# Learned estimates of DFT results for materials that may not exist

With ML-r²SCAN, we obtain for La8Ag2Zn [C2/m] a lightness (L*) of 86.1.